Estimates from a network trained on simulations:

[ML-HSE06 on a learned potential's paths] SrMgTe2 (P-3m1, #164), Te_i migration, ion charge: 2, path: the easiest: migration barrier = 0.23 eV
[ML-r²SCAN+rVV10] glassy (La2O3)0.379(SiO2)0.566(HfO2)0.055 (remark: a learned potential made the glass): ΔEf = -3.51 eV atom⁻¹
[ML-r²SCAN+rVV10] Ti3Cu2NiO9 (P-1, #2): electron band mass = 7.4 mₑ
[ML-r²SCAN with HSE06's shift] amorphous Ti59Zr41 oxide (remark: a learned potential made the glass; this method failed a lab check): estimated Tauc bandgap Eg = 4.16 eV
[ML-DFT-r2SCAN] amorphous SiO2/HfO2 with an oxide layer of 75% Na and 25% Tb (remark: a learned potential made the glass; this method failed a lab check; the HfO2 is largely crystalline): Vt shift = -1.353 V
[ML-r²SCAN+U] Ni2HfO4 (I4_1/amd, #141): electron band mass = 1.20 mₑ
[ML-r²SCAN+rVV10] C6F10Br2Cl2CuN8 (P2_1/c, #14): effective hole mass = 10.4 mₑ
[ML-r²SCAN+rVV10] Mo(110)/Si3N4(10−10) (α-silicon nitride structure) (remark: this method failed a lab check): W_sep = 3.30 J m-2
[ML-r²SCAN+rVV10] amorphous Mg92H8 at 2.414 g/cm³ (remark: a learned potential made the glass): ΔEf = 0.14 eV atom⁻¹
[ML-DFT-r2SCAN] BaV6F12 (R-3m): formation energy per atom = -3.05 eV atom⁻¹
[ML-r²SCAN with HSE06 band edges] K2Ca2(SO4)3 (P2_12_12_1, #19), sulfur vacancy (V_S), at the defect's most favorable μ limit (remark: further charges may be stable): defect formation energy with EF halfway between the VBM and CBM = 4.49 eV
[ML-r²SCAN+rVV10] Si3Ir2S3 (P222_1, #17): bulk modulus B0 = 152 GPa
[ML-DFT-HSE06] LuCu3Ga4O12 (Im-3, #204): optical dielectric constant = 5.89
[ML-r²SCAN+rVV10 with HSE06 band edges] cubic Al(100)/rhombohedral B6P(10-11) Schottky contact (remark: this method failed a lab check): n-type Schottky barrier height = 1.25 eV
[ML-DFT-r2SCAN] Hf4Ir7Si6 (Im-3m, #229): estimated Eg = 0.00 eV
[ML-DFT-r2SCAN] Mn2InGe4Au6 (P-62m, #189), (10-10) surface plane: surface energy per unit area = 0.72 J m-2
[ML-DFT-r2SCAN] fcc Cu, Ru in dilute solid solution: solution enthalpy referenced to the pure solute element = 1.06 eV
[ML-DFT-r2SCAN] NbFe2NiMoIr2Pt (C2/m) (remark: without LO-TO splitting): highest phonon wavenumber at q = 0 (without LO–TO splitting) = 263 1/cm
[ML-DFT-r2SCAN] KMoTeO6 (P-31c): bulk modulus B0 = 56 GPa
[ML-RPBE] BaCo4Pt2 (P4_2/mnm, #136), (110) surface plane: RPBE adsorption energy of OH = -0.85 eV
[ML-DFT-r2SCAN] ScNb4S8 (R3m): estimated Eg = 0.00 eV
[ML-r²SCAN+rVV10] glassy (Al2O3)0.235(Nb2O5)0.227(B2O3)0.218(SiO2)0.319 (remark: a learned potential made the glass): ΔEf = -2.86 eV atom⁻¹
[ML-HSE06 + spin-orbit coupling] interface of Al0.25Ga0.75Sb with Zn0.4375Mg0.5625Se, strained to InP (001) (remark: this method failed a lab check): conduction-band edge of Zn0.4375Mg0.5625Se above that of Al0.25Ga0.75Sb = -0.21 eV
[ML-DFT-r2SCAN] glassy Fe45Hf4B51 (at.%) (remark: a learned potential made the glass; the modulus is about 15% above a fully relaxed glass's): Young's modulus = 237 GPa
[ML-r²SCAN+D3] glassy As54Se46 (at.%) (remark: a learned potential made the glass): estimated Eg (without band tails) = 1.58 eV
[ML-DFT-r2SCAN] Pr4AsSe3 (I4/mmm, #139), neutral arsenic vacancy (V_As), As-rich regime: ΔEf = 4.13 eV
[an ML model of a dielectric-dependent hybrid + spin-orbit coupling] NaTaO3/BaTiO3 on LaAl0.75Sc0.25O3(001) (remark: this method failed a lab check): valence-band edge of NaTaO3 above that of BaTiO3 = -0.73 eV
[ML-DFT-HSE06] Bi2O3(TeO4) (P1, #1): estimated Eg = 1.69 eV
[ML-DFT-HSE06] Sr2Te2S5 (P-1, #2), lanthanum-on-strontium substitution (La_Sr) (remark: further charges may be stable): trap level Et − Ev (1+/0) = 1.26 eV
[ML-HSE06 + spin-orbit coupling] interface of AlAs0.9375P0.0625 with In0.9375Ga0.0625As0.3125P0.6875, strained to InP (001) (remark: this method failed a lab check): valence-band edge of AlAs0.9375P0.0625 above that of In0.9375Ga0.0625As0.3125P0.6875 = -0.13 eV
[ML-DFT-r2SCAN] Ca4Au (Fdd2, #43): ħω_p = 2.76 eV
[ML-r²SCAN+rVV10] Al(001)/RuO2(101) (rutile structure) (remark: this method failed a lab check): W_sep = 3.77 J m-2